Estimates for ideal, clean interfaces

hexagonal MoN (10-10) grown on tetragonal MgGeAs2 (100) | estimated r²SCAN+rVV10 (remark: this method failed a lab check: work of separation) | separation work 2 J/m2
tetragonal KAlF4 (001) grown on InSe (0001) [P63/mmc] | estimated r²SCAN+rVV10 | separation work 0.1 J/m2
tetragonal NbIr (101) grown on hexagonal Na3P (10-10) | estimated r²SCAN+rVV10 (remark: this method failed a lab check: work of separation) | separation work 1.5 J/m2
orthorhombic V2B3 (010) grown on TaN (11-20) [P-62m] | estimated r²SCAN+rVV10 | separation work 5.5 J/m2